Approximate values from a learned model for possibly hypothetical materials (not first-principles results).

- Ba₆PtHf₅O₁₈ (barium platinum hafnium oxide) (R3̄m, #166), O vacancy hopping, ion charge: -2, path: the easiest: ML-HSE06 on a learned potential's paths diffusion energy barrier 1.1 eV
- Ga₄GeO₈ (C2/m, #12), Li substituting for Ga, in the growth that favours it most: ML-r2SCAN with HSE06 band edges (remark: further charges may be stable) formation energy with the Fermi level at midgap 2.8 eV
- loellingite FeAs₂(101)/cubic C(100) interface: ML-r2SCAN+rVV10 (remark: this method failed a lab check) ideal work of separation 3.5 J/m2
- intermetallic Ag₂ZnSn (P4/mmm, #123): ML-HSE06 estimated energy gap 0.0 eV
- RbTl₂MgF₅ (rubidium thallium magnesium fluoride) (Immm, #71): ML-r²SCAN CBM effective mass 0.6 mₑ
- amorphous iron-titanium-hafnium-boron (69 at.% Fe, 11 at.% Ti, 4 at.% Hf and 16 at.% B): ML-r²SCAN (remark: a learned potential made the glass) ΔE_f 0.0 eV/atom
- intermetallic Fe₆Rh₅Pd (Immm, #71): ML-r²SCAN shear modulus G 76 GPa
- Zr2Ag on β-Ga2O3(100): ML-r²SCAN energy per unit interface area -4.1 J/m2
- Hf₆H₁₄C₈Se₄N₄O₃ (C2/c, #15): ML-r2SCAN+rVV10 hole mass 2.4 mₑ
- orthorhombic Cu₂SnTe₃(010)/hexagonal AlN(112̄0) interface: ML-r2SCAN+rVV10 (remark: this method failed a lab check) ideal work of separation 0.6 J/m2
- amorphous Sb33P6Se39Te22: ML-r2SCAN with HSE06's shift (remark: a learned potential made the glass; this method failed a lab check) estimated E_Tauc 1.0 eV
- amorphous SiO₂/HfO₂ interface modified by an oxide layer of 75 at.% B and 25 at.% Eu on a cation basis: ML-r²SCAN (remark: a learned potential made the glass; this method failed a lab check; the HfO2 is largely crystalline) shift in threshold voltage -0.27 V
- amorphous SiO2/HfO2 with an oxide layer of 75% Mo and 25% Th: ML-r²SCAN (remark: a learned potential made the glass; this method failed a lab check; the HfO2 is largely crystalline) shift in threshold voltage -0.26 V
- Zr (P63/mmc), dilute Si solute: ML-r²SCAN solution enthalpy referenced to the pure solute element -1.0 eV
- intermetallic MgRhSn₂ (Pnma, #62): ML-PBEsol intrinsic resistivity at 300 K 29 μΩ·cm
- CsCl-type ThTe(110) contact to cubic SrTiO₃(100): ML-r2SCAN+rVV10 with HSE06 band edges (remark: this method failed a lab check) Φ_Bn 0.1 eV